Estimates, from a fitted model

compound | ML-estimated highest optical phonon frequency [cm⁻¹]
RuTiO4: 759
Cu3SeS3Cl: 389
K2NaSc0.98Mn0.02F6: 526
Ni3Re2BAsO14: 1237
Ba4Bi2O7: 562
Ga6Ca: 251
F4LaLi: 447
W3Cs2O10: 1005
AlTl7: 144
RbCrI4: 228
Sr2Fe0.03Te0.91Ni0.97O6: 755
Ca2PHSe5: 1217
SbTiScO6: 817
GdAuO3: 655
Cs3SbO8: 840
Rb3PrC18: 1813